Approximate values: calculated results with some random noise added.

Estimated energy change on moving the impurity from bulk silicon to the interface for C substituting for Ge or Si at the Si0.5Ge0.5/Si(111) heterointerface (1.95×10¹⁴ per cm²) (remark: the alloy is an ordered stand-in) (approximate r2SCAN): about 0.0 eV.
Using approximate r2SCAN, we find that the energy change on moving the impurity from bulk silicon to the interface for S substituting for Ge or Si at the Si0.5Ge0.5/Si(001) heterointerface (1.69×10¹⁴ per cm²) (remark: the alloy is an ordered stand-in) is -0.10 eV.
What does approximate r2SCAN give for the segregation energy from bulk GaSb of B in place of Ga at the interface of InAs on GaSb(001) (0.66×10¹⁴ per cm²)? about 0.0 eV.
As for Li as an interstitial at the interface of Ge on Si(110) (1.59×10¹⁴ per cm²), the energy change on moving the impurity from bulk silicon to the interface with approximate r2SCAN comes out at -0.12 eV.
The segregation energy from bulk In0.5Ga0.5P that approximate r2SCAN assigns to As substituting for P at the In0.5Al0.5P/In0.5Ga0.5P(001) heterointerface (0.78×10¹⁴ per cm²) is about -0.05 eV.
In the approximate HSE06 description of the GaAs/Ge(001) interface containing O interstitials (1.55×10¹⁴ per cm²) (remark: a nearly equal site gives another shift), the segregation energy from bulk GaAs is about -0.53 eV.
What does approximate r2SCAN give for the segregation energy from bulk In0.5Ga0.5As of O substituting for As at the In0.5Al0.5As/In0.5Ga0.5As(001) heterointerface (1.44×10¹⁴ per cm²)? about -1.0 eV.
The approximate HSE06 result for the segregation energy from bulk AlN of As substituting for N at the AlN/GaN(0001) heterointerface (2.85×10¹⁴ per cm²) is about -1.45 eV.
With approximate r2SCAN, the energy change on moving the impurity from bulk silicon to the interface for the Si0.75Ge0.25/Si(110) interface containing Li interstitials (0.6×10¹⁴ per cm²) (remark: the alloy is an ordered stand-in) is about -0.09 eV.
Within approximate r2SCAN, the segregation energy from bulk In0.25Ga0.75As for N substituting for As at the In0.25Ga0.75As/GaAs(001) heterointerface (1.56×10¹⁴ per cm²) comes to about 0.00 eV.
We report the approximate r2SCAN energy change on moving the impurity from bulk silicon to the interface for As in place of Ge or Si at the interface of Si on Si0.75Ge0.25(001) (1.66×10¹⁴ per cm²) (remark: the alloy is an ordered stand-in) as about 0.02 eV.
